Machine-learning estimates, not calculations

compound & space group & system & functional & result \\
\hline
wurtzite gallium nitride & - & Be–Ga complex (Be_i–Ga_i) & estimated hybrid DFT (HSE06) & association energy for neutral defects (> 0 is attractive) 0.7 eV \\
monoclinic hafnium oxide & P21/c, No. 14 & Re–Ti complex (Re_Hf–Ti_Hf) & estimated hybrid DFT (HSE06) & association energy for Re_Hf³⁺ + Ti_Hf⁰ ⇌ (Re_Hf–Ti_Hf)³⁺ (> 0 is attractive) 0.24 eV \\
4H-silicon carbide & - & Cl–O complex (Cl_C–O_C) & ML-predicted hybrid DFT (HSE06) & association energy for Cl_C⁰ + O_C⁰ ⇌ (Cl_C–O_C)⁰ (> 0 is attractive) 1.25 eV \\